According to ML-r2SCAN+rVV10, Ta₁₅W₅Se₁₆ (space group #20) has a predicted energy band gap of 0.00 eV.
At the ML-r2SCAN with HSE06 band edges level, TiAl2 on GaAs(110) (remark: this method failed a lab check) shows a Schottky barrier height for electrons of 0.40 eV.
According to ML-r2SCAN meta-GGA, amorphous W52Ge31Cu17 (remark: a learned potential made the glass) has a mass density (ρ) of 13.73 g/cm^3.
At the ML-r2SCAN, without spin-orbit coupling, over all directions level, Sr3Sc4O9 (space group R3) shows an electron band mass of 1.40 m_0.